# Machine-learning estimates (not calculations)

Crystal; Space group; Functional; Remark; Result
Te₄₂Sb₂₃S₂₁As₁₄ glass; -; ML-r2SCAN+rVV10; a learned potential made the glass; mean coordination 2
Cd₃Mg₄Ni₃Rh₆Zr₄; P1̄; ML-r2SCAN; -; least unscreened plasma energy over polarisations 2.7 eV